Machine-learning estimates, not calculations

Pm-3m ZrRu(111) on Fd-3m HfMo2(111) by estimated r2SCAN+rVV10 -> work of separation 4.6 J m⁻²
cubic Ag(110)/cubic Lu2Sn2O7(110) by estimated r2SCAN+rVV10 (remark: this method failed a lab check: work of separation) -> work of separation 0.9 J m⁻²
rhombohedral Sr2NBr(10-11)/orthorhombic Bi2O2S(021) by estimated r2SCAN+rVV10 -> work of separation 1 J m⁻²
hexagonal Ta3AlC2(0001)/hexagonal TiB2(0001) by estimated r2SCAN+rVV10 -> work of separation 8 J m⁻²
cubic HoHg(110)/orthorhombic Ag3Sn(100) by estimated r2SCAN+rVV10 -> work of separation 1.9 J m⁻²
P-31c Ti3O(0001) on P42/mnm CoGa3(111) by estimated r2SCAN+rVV10 -> work of separation 3.8 J m⁻²
tetragonal In(101)/cubic LaZn(111) by estimated r2SCAN+rVV10 -> work of separation 2.1 J m⁻²
Zn(0001) on Ti-ended TiB2(0001) (aluminium diboride structure) by estimated r2SCAN+rVV10 (remark: this method has passed no lab check, and failed one on pairs that react) -> work of separation 3.5 J m⁻²